Estimates from a network trained on simulations for real and hypothetical materials (not calculations).

[ML-r2SCAN+rVV10] CaOSSn (P3121, #152), (01-12) facet, from the bulk band edges: ionization energy = 4.45 eV
[ML-r²SCAN] FrNa2F3 (I4/mmm): effective mass of electrons = 0.44 m_0
[ML-r²SCAN] Al12Nb3P4Ta (C2/c, #15): shear modulus = 85 GPa
[ML-r²SCAN] Ni alloyed with B (T = 400 K): grain boundary segregation free energy = -1.62 eV
[ML-r²SCAN] Ta0.57Y0.43O2.07 glass (remark: a learned potential made the glass): static dielectric constant ε_0 = 19.2
[ML-r2SCAN+rVV10] tin silicon boron oxynitride glass (Si/(Sn+Si+B) = 0.17, B/(Sn+Si+B) = 0.08, N/(N+O) = 0.34) (remark: a learned potential made the glass): mass density = 5.68 g/cm³
[ML-r2SCAN+rVV10] amorphous Te72Bi17La11 oxide (remark: a learned potential made the glass): mass density = 6.10 g/cm³
[ML-r²SCAN] Al7C7FrY2 (P63/mmc, #194), (0001) facet: ionization energy = 1.21 eV
[ML-r²SCAN] Al4Cu2LaNi (R-3m, #166): estimated band gap = 0.00 eV
[ML-r²SCAN] Mo3Ta6Ti2Zr4 (R-3m, #166): plasma frequency = 3.35 eV
[ML-r²SCAN] CaNi4Si2 (P42/mnm, #136), (201) facet: E_vac − E_F = 3.84 eV
[ML-r2SCAN+rVV10 with HSE06 band edges] film of Pm-3m RbCaF3(100) on I-42d AgAlSe2(101): valence band step from AgAlSe2 to RbCaF3 = -3.79 eV
[ML-r²SCAN] non-crystalline Fe0.32Ta0.27Zn0.24Si0.17 (remark: a learned potential made the glass; the modulus is about 15% above a fully relaxed glass's): Young's modulus (Y) = 142 GPa
[ML-r²SCAN] crystalline TaAlC2 on amorphous ZrO2 (remark: a learned potential made the glass): ideal work of separation with unrelaxed surfaces = 2.15 J m⁻²
[ML-r²SCAN] PdScSi (Fmm2, #42): average linear thermal expansivity at T = 300 K = 10.6 ppm/K
[ML-r2SCAN+rVV10] ML SnS/VN(100): work of separation without relaxation = 0.66 J m⁻²
[ML-RPBE] C2TaTh (Fd-3m, #227), (311) facet: DFT (RPBE) adsorption energy for N* = -1.46 eV
[ML-r²SCAN] Hf3O18Pr4Ti3 (P212121, #19): bulk modulus B = 167 GPa
[ML-r2SCAN with HSE06 band edges] Ba2C2F3O6Y (Pbcn, #60), O-site N (N_{O}) (remark: further charges may be stable): (0/+1) level relative to the valence band maximum = 1.13 eV
[ML-r2SCAN with HSE06's shift] amorphous Si52Cr39Mg9 oxide (remark: a learned potential made the glass; this method failed a lab check): estimated optical band gap E_g from the Tauc plot = 4.11 eV
[ML-r²SCAN] As2Fe4Sb (I4/mcm, #140): estimated band gap = 0.00 eV
[ML-r²SCAN] CeZr2N4 (Cmcm), (130) surface: ionization energy = 3.54 eV
[ML-r2SCAN+U] MgO5Sr3 (I4/mcm, #140): bulk modulus B = 80 GPa
[ML-HSE] ordered CdTe0.5Se0.5 (I-42d, #122), Se-site N (N_{Se}) (remark: further charges may be stable): (−1/0) level relative to the valence band maximum = 0.05 eV
[ML-r²SCAN] CaMnS3 (Pnma, #62), (001) facet: ionization energy = 5.79 eV
[ML-r2SCAN+rVV10] Fm-3m MgS(100) on P-3m1 Ni2In3(01-11) (remark: this method failed a lab check): work of separation (WoS) = 0.68 J m⁻²
[ML-r2SCAN+rVV10 with HSE06 band edges] P63/mmc Ti(10-11) on top of I41/amd ZrSiO4(110) (remark: this method failed a lab check): Schottky barrier to the conduction band = 1.34 eV
[ML-r²SCAN] amorphous SiO2/HfO2 gate stack with 75% V–25% Sr oxide dipole layer (remark: a learned potential made the glass; this method failed a lab check; the HfO2 is largely crystalline): ΔV_th = -0.470 V
[ML-r2SCAN+U+rVV10] MnAs2S4 (P21/c): ΔE_f = -0.40 eV/atom
[ML-r²SCAN] W alloyed with Os (T = 900 K): grain boundary segregation free energy = -1.19 eV
[ML-r2SCAN on a learned potential's paths] La3Y3Sc2O13 (P21), Sc migration by the vacancy mechanism, charge: 3, path: the easiest: migration energy = 2.49 eV
[ML-HSE06+SOC] GaSb/In0.625Ga0.375P on Zn0.25Cd0.75Se(001) (remark: this method failed a lab check): conduction band step from GaSb to In0.625Ga0.375P = -0.47 eV